Predictions of a model fitted to DFT for known or invented materials

- junction between β-Al0.25In0.5Ga1.25O3 and β-(Al0.125Ga0.875)2O3 on a (−201) β-AlGaO3 substrate: an ML model of a dielectric-dependent hybrid with spin–orbit coupling (remark: this method failed a lab check) hole barrier from the first layer into the second 0.46 eV